Surrogate-model predictions

Formula	Functional	Work of separation [J/m²]
orthorhombic Co₂Si(001) deposited on cubic Pt(100)	surrogate r2SCAN+rVV10	4.56